Surrogate-model predictions

Ta(110)/Ta3B2(100) interface / ML-r²SCAN+rVV10 / ideal work of separation: 5.3 J/m2
Fd-3m LaNi2(110) on Pm-3m LaPd3(110) / ML-r²SCAN+rVV10 / ideal work of separation: 3.1 J/m2
SnO2(100)/BaZrO3(100) interface / ML-r²SCAN+rVV10 / ideal work of separation: 0.8 J/m2
Hf5Al3N(10-11)/RbErO2(10-14) interface / ML-r²SCAN+rVV10 (remark: this method failed a lab check: work of separation) / ideal work of separation: 1.6 J/m2